Ru2Er5O12 (space group #12)
functional: ML-HSE06
ε_inf: 5.09

Fr3Y2N9H18 (space group #167)
functional: ML-HSE06
ε_inf: 2.90